Estimated by a model fitted to DFT

a ZrRu(100)/Hf2Si(101) stack was studied in estimated r2SCAN+rVV10, where its ideal work of separation equals 5.07 J m⁻².
a ZrSe3(001)/KCl(110) stack was studied in estimated r2SCAN+rVV10, where its ideal work of separation equals 0.23 J m⁻².
Cmc21 Bi2GeO5(100) on P4/nmm WO3(001) was studied in estimated r2SCAN+rVV10, where its ideal work of separation equals 1.02 J m⁻².
Within estimated r2SCAN+rVV10, a Cd(10-11)/CaNb2O4(100) stack (remark: this method failed a lab check: work of separation) is found to have an ideal work of separation of 1.24 J m⁻².
Within estimated r2SCAN+rVV10, a ScAl3(110)/AuSn(10-11) stack is found to have an ideal work of separation of 2.44 J m⁻².
Within estimated r2SCAN+rVV10, a ScNbO4(010)/Ca2Sn(100) stack is found to have an ideal work of separation of 1.19 J m⁻².
Within estimated r2SCAN+rVV10, R-3m RbLuSe2(0001) on Fm-3m Cs2PtCl6(111) is found to have an ideal work of separation of 0.38 J m⁻².
Within estimated r2SCAN+rVV10, a W(110)/Mo2N(100) stack (remark: this method has passed no lab check, and failed one on pairs that react) is found to have an ideal work of separation of 4.47 J m⁻².